Input parameters for Ba2CdSeO6: ML-estimated bandgap = 3.32 eV

At room temperature, Hg3Sn0.04Te1.96Cl2 has an ML-estimated band-gap energy of 2.46 eV.